ML estimates for materials that may not exist:

| compound | space group | theory | predicted band gap E$_{g}$ [eV] |
|---|---|---|---|
| ordered RbNa$_{0.75}$Li$_{2.25}$TiSe$_{4}$ | P1, No. 1 | ML-HSE | 2.66 |